ML-DFT (r2SCAN) predicts that a monoclinic Pd6AgZn(1 0 3) slab (C2/m) has a workfunction of 5.0 eV.